Estimated by a model fitted to DFT

With ML-predicted r2SCAN+rVV10, we obtain for a MgI2(0001) (P-3m1)/Rb2PbCl6(111) (Fm-3m) stack a work of separation of 0.21 J/m².

With ML-predicted r2SCAN+rVV10, we obtain for a LiC(101) (Immm)/YOF(01-12) (R-3m) stack a work of separation of 0.66 J/m².

With ML-predicted r2SCAN+rVV10, we obtain for a Fe3Al(100) (Fm-3m)/Sr2TiO4(001) (I4/mmm) stack (remark: this method failed a lab check: work of separation) a work of separation of 1.48 J/m².

Calculations on Fm-3m ScB12(110) on Fm-3m PbS(110) with ML-predicted r2SCAN+rVV10 (remark: this method failed a lab check: work of separation) yield a work of separation of 1.84 J/m².

With ML-predicted r2SCAN+rVV10, we obtain for P21/m TaSe3(10-2) on P4/mmm MnPd(110) a work of separation of 1.39 J/m².

With ML-predicted r2SCAN+rVV10, we obtain for a TaAs2(10-1) (C2/m)/Ca(111) (Fm-3m) stack a work of separation of 2.3 J/m².

Calculations on P63/mmc Cr2AlC(0001) on C2/c LiTa3O8(110) with ML-predicted r2SCAN+rVV10 (remark: this method failed a lab check: work of separation) yield a work of separation of 1.86 J/m².

Calculations on an AlTi4N3(0001) (P63/mmc)/YbIn(111) (Pm-3m) stack with ML-predicted r2SCAN+rVV10 yield a work of separation of 2.98 J/m².

Calculations on a WSe2(0001) (P63/mmc)/Sm2O2S(0001) (P-3m1) stack with ML-predicted r2SCAN+rVV10 yield a work of separation of 0.37 J/m².

With ML-predicted r2SCAN+rVV10, we obtain for Pnma YF3(010) on F-43m YNiBi(110) a work of separation of 0.73 J/m².

With ML-predicted r2SCAN+rVV10, we obtain for Ibam SiS2(110) on Fddd RuAl2(111) a work of separation of 0.34 J/m².

With ML-predicted r2SCAN+rVV10, we obtain for an Ir(110) (Fm-3m)/W2C(101) (Pbcn) stack a work of separation of 5.94 J/m².

With ML-predicted r2SCAN+rVV10, we obtain for a BaMoO3(111) (Pm-3m)/NaBiO3(0001) (R-3) stack (remark: this method failed a lab check: work of separation) a work of separation of 6.33 J/m².

With ML-predicted r2SCAN+rVV10, we obtain for a Pt2Ge3(100) (Pnma)/4H SiC(10-10) stack (remark: this method failed a lab check: work of separation) a work of separation of 2.91 J/m².

Calculations on a NbAs2(10-1) (C2/m)/Y2SiO5(20-1) (C2/c) stack with ML-predicted r2SCAN+rVV10 (remark: this method failed a lab check: work of separation) yield a work of separation of 0.88 J/m².

With ML-predicted r2SCAN+rVV10, we obtain for a LaZn(111) (Pm-3m)/LiPd(0001) (P-6m2) stack a work of separation of 2.83 J/m².